Machine-learning estimates, not calculations

Crystal; Functional; Remark; W_sep [J m-2]
Ti(0001) coating on TiN(001) (rock salt type); ML-predicted r²SCAN+rVV10; this method has passed no lab check, and failed one on pairs that react; 3.16
film of cubic C(110) on ZnPtF₆(011̄2); ML-predicted r²SCAN+rVV10; -; 0.99
film of body-centered cubic W(110) on FeAs₂(001); ML-predicted r²SCAN+rVV10; this method failed a lab check: work of separation; 3.74
film of TiN(100) on CoGa₃(001); ML-predicted r²SCAN+rVV10; -; 2.01
film of Gd₃NbO₇(010) on MgSe(100); ML-predicted r²SCAN+rVV10; -; 0.78
film of Bi₂MgO₆(100) on ZnSb₂O₆(100); ML-predicted r²SCAN+rVV10; -; 2.95
W(110) on RuO2(101) (rutile structure); ML-predicted r²SCAN+rVV10; this method has passed no lab check, and failed one on pairs that react; 4.68
TiN(001) on AlPO4(10−12) (berlinite structure); ML-predicted r²SCAN+rVV10; this method failed a lab check: a work of adhesion's change between two substrates; 0.69
film of ZrN(100) on KErTe₂(101̄4); ML-predicted r²SCAN+rVV10; this method failed a lab check: work of separation; 1
Fd-3m PrPt2(110) on Fm-3m YB12(110); ML-predicted r²SCAN+rVV10; -; 3.96
film of Nb(110) on MoGe₂(101); ML-predicted r²SCAN+rVV10; -; 4.03
Pm-3m TmAu(111) on P42/mnm V8N(100); ML-predicted r²SCAN+rVV10; -; 3.27
film of CaAg(010) on trigonal La₂O₃(0001); ML-predicted r²SCAN+rVV10; this method failed a lab check: work of separation; 0.84
Cmcm ScGe2(021) on P63/m Si3N4(10-10); ML-predicted r²SCAN+rVV10; this method failed a lab check: work of separation; 1.9
film of RbNdO₂(0001) on MgPSe₃(0001); ML-predicted r²SCAN+rVV10; -; 0.34
film of Pt(110) on SrSi₆N₈(110); ML-predicted r²SCAN+rVV10; this method failed a lab check: work of separation; 3.35